crystal	theory	remark	electron injection barrier [eV]
NiAl(110) contact on HgF2(110)	ML-r2SCAN+rVV10 with HSE06 band edges	this method failed a lab check	-0.23
I4/mmm WSi2(001) on P42/mnm SnO2(110), fit 4	ML-r2SCAN+rVV10 with HSE06 band edges	this method failed a lab check	-0.32
P4/mmm TaRu(111) on P-4m2 Ga2AsP(001) [zincblende (100)]	ML-r2SCAN+rVV10 with HSE06 band edges	this method failed a lab check	1.03
Ta2Se(001) contact on cubic BN(110)	ML-r2SCAN+rVV10 with HSE06 band edges	this method failed a lab check	1.83
Ti9Se2(010) contact on Y2Ti2O7(110)	ML-r2SCAN+rVV10 with HSE06 band edges	this method failed a lab check	0.51
HfSi(001) contact on ZnCr2O4(110)	ML-r2SCAN+rVV10 with HSE06 band edges	this method failed a lab check	1.81
PdAs2(100) contact on CuGaSe2(101)	ML-r2SCAN+rVV10 with HSE06 band edges	this method failed a lab check	0.69
Pnma Ni3B(010) on R-3m Ca2AsI(0001), fit 3	ML-r2SCAN+rVV10 with HSE06 band edges	this method failed a lab check	1.19
NiSb(10-11) contact on Be2C(111)	ML-r2SCAN+rVV10 with HSE06 band edges	this method failed a lab check	1.33
PdSb2(111) contact on rhombohedral MoS2(0001)	ML-r2SCAN+rVV10 with HSE06 band edges	this method failed a lab check	0.47
Nb2GaC(0001) contact on RbSmO2(0001)	ML-r2SCAN+rVV10 with HSE06 band edges	this method failed a lab check; 4f levels left out	4.25
Zr(10-11) contact on Sr2TiO4(001)	ML-r2SCAN+rVV10 with HSE06 band edges	this method failed a lab check	-0.09